ML estimates for known or invented materials:

[ML-r²SCAN+rVV10] GaTe monolayer supported on Ti(11-20): unrelaxed work of separation W_sep = 4.6 J/m2